Compound & Symmetry & Case & Functional & Remark & Result \\
\hline
TaCrCo$_6$ & Fm-3m & - & ML-r²SCAN & - & bare plasma frequency ω$_{pl}$ 3.93 eV \\
crystalline NbHfC2 on amorphous Al2O3 with 4.5 O/nm² between them & - & - & ML-r²SCAN & a learned potential made the glass; this method failed a lab check & effective metal work function 3.84 eV \\
Mg8Pd4Pt3Au9 & I4/mmm & - & ML-r²SCAN & - & bare plasma frequency ω$_{pl}$ 5.33 eV \\
amorphous Si65B35 oxynitride with 71% N & - & - & ML-r2SCAN+rVV10 & a learned potential made the glass & modulus of elasticity in tension 174 GPa \\
HgGa$_4$As$_4$Se & I-42m & As vacancy (VAs) & ML-DD-RSH-CAM & further charges may be stable & acceptor ionization energy (0/-) 0.86 eV \\
interface between rhodium (111) and lead fluoride (111) & - & - & ML-r2SCAN+rVV10 with HSE06 band edges & - & E$_c$ − E$_F$ at the interface 2.69 eV \\
GeSi5C6 & P3m1 & (10-10) surface, from the bulk band edges & ML-r²SCAN & - & valence band maximum below the vacuum level 5.76 eV \\
junction between strontium titanate and LaLu$_{0.5}$Al$_{0.5}$O$_3$ grown on YInO$_3$(001) & - & - & an ML model of a dielectric-dependent hybrid+SOC & this method failed a lab check & ΔE$_c$ (LaAl$_{0.5}$Lu$_{0.5}$O$_3$ relative to SrTiO$_3$) 3.02 eV \\
NaCl-type neodymium monotelluride (100) on α-Li$_3$N (10-10) & - & - & ML-r2SCAN+rVV10 & this method failed a lab check & ideal work of separation 0.63 J m-2 \\
BS & R-3m & H on S's site & ML-HSE & further charges may be stable & transition level ε(+/0) measured from the VBM 0.68 eV \\
interface between iridium (001) and strontium molybdate (001) & - & - & ML-r2SCAN+rVV10 with HSE06 band edges & - & E$_c$ − E$_F$ at the interface 1.40 eV \\
double-layer V$_2$PS$_2$ & - & - & ML-r2SCAN+rVV10 & this method failed a lab check & W$_{sep}$ 0.385 J m-2 \\
1:2 ordered perovskite barium magnesium niobate (0001)/orthorhombic CsS (011) interface & - & - & ML-r2SCAN+rVV10 with HSE06 band edges & - & ΔE$_v$ (Ba$_3$MgNb$_2$O$_9$ relative to CsS) -1.26 eV \\
titanium diboride on InGaP$_2$ (110) & - & - & ML-r2SCAN with HSE06 band edges & this method failed a lab check & E$_c$ − E$_F$ at the interface 0.74 eV \\
Ba$_2$PdH$_6$ & Fm-3m & - & ML-HSE & - & ε$_∞$ 4.69 \\
CaCdTe$_2$ & R3m & - & ML-r2SCAN+rVV10 & - & shear elastic modulus 6.1 GPa \\
InCuAs3P3O12 & I-4m2 & (112) surface & ML-RPBE & - & DFT-RPBE adsorption energy E$_{ads}$ of O 1.56 eV \\
Na4CaU3N8 & R-3m & - & ML-r²SCAN & - & m$_h$* 2.14 m_0 \\
Ba$_3$AuAl$_4$(110) surface & Pmmn & - & ML-r²SCAN & - & E$_{vac}$ − E$_F$ 2.11 eV \\
HgCd$_2$Te$_3$ & I-4 & neutral Te vacancy (VTe), Te-rich chemical potentials & ML-r2SCAN+rVV10 & - & energy of formation 2.02 eV \\
LiBa$_2$NpO$_6$(001) surface & C2/m & - & ML-r²SCAN & - & surface energy γ 0.61 J m-2 \\
melt-quenched amorphous Si$_{54}$N$_{22}$H$_{14}$C$_{10}$ (2.229 g/cm3) & - & - & ML-r2SCAN+rVV10 & a learned potential made the glass & ΔE$_{form}$ -0.24 eV/atom \\
La(CS$_3$)F & P-62m & - & ML-HSE & - & ε$_∞$ 4.43 \\
Sr$_2$Ca$_6$In$_4$P$_9$Pd$_{18}$(001) surface & Cm & - & ML-r²SCAN & - & E$_{vac}$ − E$_F$ 3.20 eV \\